Crystal; Space group; Method; Slope of E_g versus pressure [meV/GPa]
Ca2N2Ge; C2/c; ML-r2SCAN; -10
CaGeWO6; P-1, triclinic; ML-r2SCAN; 10
LiAgSe; I4/mmm, tetragonal; ML-r2SCAN; 30
B8H18ILiN2O4; Fdd2, orthorhombic; ML-r²SCAN+rVV10; 90
Gd4Ti3SnO14; R-3m, rhombohedral; ML-r2SCAN; 10
NaAgPd2Cl12; P-1; ML-r2SCAN; -36
NiC2O4; P21/c, monoclinic; ML-r²SCAN+U; -25
GdAuTe2; P3m1, trigonal; ML-r²SCAN+rVV10; -31
AgHf(BO3)2; C2/c, monoclinic; ML-r2SCAN; 6
RbPdF3; Pa-3; ML-r2SCAN; -8
KTl2GaF6; R-3m, rhombohedral; ML-r²SCAN+U; -26
Ac2GeSe4; Fd-3m; ML-r²SCAN+rVV10; -83
C4H6Cl4In4N4; P21/c, monoclinic; ML-r²SCAN+rVV10; -61
Ag2CdSiS4; I-42m; ML-r²SCAN+rVV10; 43